Neural-network predictions for known or invented materials:

When a (101̄1)-oriented MnPtSe₂ surface [P3̄m1] is calculated with ML-r²SCAN, the vacuum work function is 5.03 eV.
When Ni(001) on YPO4(100) (zircon structure) is calculated with ML-r2SCAN+rVV10 with HSE06 band edges, the Φ_Bn is 3.66 eV.
When monolayer SnS on Pb(100) is calculated with ML-r2SCAN+rVV10 with HSE06 band edges (remark: this method failed a lab check), the Φ_Bn is 0.83 eV.
When K2BeSiS4 [C2/c] is calculated with ML-rev-vdW-DF2, the E_f is -1.16 eV/atom.